Calculated results with some random noise added

zinc-blende AlAs, diffusion of interstitial Ni, neutral by approximate r²SCAN -> migration barrier for 3D percolation 0.62 eV
fluorite-type CoSi2, Co-vacancy-assisted migration of Co-site Re by approximate r²SCAN -> migration barrier for 3D percolation 2.74 eV
α-quartz SiO2 in P3221, Al on Si's site next to C on Si's site by approximate HSE06 -> trap level E_t − E_v (+1/0) 0.16 eV
hafnon (HfSiO4), Al–Y defect pair (Al_Si–Y_Hf) by approximate HSE06 (remark: the host may rearrange around Al_Si–Y_Hf(+1)) -> association energy (energy cost of separating the pair) for Fermi energy at the valence band edge 0.32 eV
cubic C in Fd-3m, S–S defect pair (S_C–S_C) by approximate HSE06 -> association energy (energy cost of separating the pair) for neutral pair from neutral constituents 1.23 eV
m-HfO2, Ta on the Hf site (Ta_Hf) by approximate HSE06 -> trap level E_t − E_v (0/−1) 5.09 eV
c-In2O3, Ga–Zn defect pair (Ga_In–Zn_In) by approximate HSE06 (remark: the host may rearrange around Ga_In–Zn_In(+1)) -> trap level E_t − E_v (+1/0) 0.15 eV
rhombohedral LaAlO3 in R-3c, missing O atom (v_O) by approximate HSE06 -> trap level E_t − E_v (+1/0) 3.89 eV
baddeleyite (ZrO2), Sr–Y defect pair (Sr_Zr–Y_Zr) by approximate HSE06 (remark: the host may rearrange around Sr_Zr–Y_Zr(0); the host may rearrange around Sr_Zr–Y_Zr(-1)) -> trap level E_t − E_v (0/−1) 1.19 eV
4H-SiC, Al–Mg defect pair (Al_Si–Mg_Si) by approximate HSE06 -> association energy (energy cost of separating the pair) for Fermi energy at the conduction band edge -1.03 eV
HfZrO4 in Pc, Ga on Hf's site next to Y on Zr's site, an ordered alloy by approximate HSE06 (remark: Ga_Hf–Y_Zr(-4) can rearrange into a lower defect; some electrons of Ga_Hf–Y_Zr(-4) may be the host's own; the host may rearrange around Ga_Hf–Y_Zr(-4); some electrons of Ga_Hf(-3) may be the host's own; the host may rearrange around Ga_Hf(-3)) -> association energy (energy cost of separating the pair) for Ga_Hf^-3 + Y_Zr^-1 ⇌ (Ga_Hf-Y_Zr)^-4 0.11 eV
monoclinic Ga2O3, Mg–N defect pair (Mg_Ga–N_O) by approximate HSE06 -> association energy (energy cost of separating the pair) for Mg_Ga^-1 + N_O^0 ⇌ (Mg_Ga-N_O)^-1 -0.24 eV
wurtzite GaN, Mn–Si defect pair (Mn_Ga–Si_Ga) by approximate HSE06 -> association energy (energy cost of separating the pair) for neutral pair from neutral constituents 1.84 eV
rhombohedral YOF, Y-vacancy-assisted migration of Y-site Ca, -4 charge state by approximate HSE06 (remark: The guest and the vacancy have formal charges of one sign, so they may repel, and be kept together only by the definition) -> migration energy barrier E_m parallel to the (0 0 1) plane 3.45 eV
diamond cubic Si in Fd-3m, Al on Si's site next to interstitial O by approximate HSE06 -> trap level E_t − E_v (+1/−1) -0.16 eV
α-Al2O3 in R-3c, Mg–Cu defect pair (Mg_Al–Cu_i) by approximate HSE06 (remark: the host may rearrange around Mg_Al–Cu_i(-2); Mg_Al–Cu_i can rearrange into a lower defect; the host may rearrange around Cu_i(-1)) -> association energy (energy cost of separating the pair) for Mg_Al^-1 + Cu_i^-1 ⇌ (Mg_Al-Cu_i)^-2 -0.34 eV